A fitted model's guesses for materials that may not exist:

1. Ag2 Al1 Mg4 S8 Sc1 in Cmmm: ML-r2SCAN+rVV10 average linear thermal expansivity at room temperature 14.9 ppm/K
2. solid solution of bromine in aluminum at a temperature of 650 K: ML-DFT-r2SCAN ΔG_seg (bulk → GB) -1.62 eV
3. amorphous (TiO2)0.812(ZnO)0.146(La2O3)0.042: ML-r2SCAN+rVV10 (remark: a learned potential made the glass) formation energy E_f -3.19 eV/atom
4. Ca1 Ge1 N2 in R-3m, C substituting for N (C_N): ML-r2SCAN with HSE06 band edges (remark: further charges may be stable) (−1/0) thermodynamic transition level above the valence band edge 1.06 eV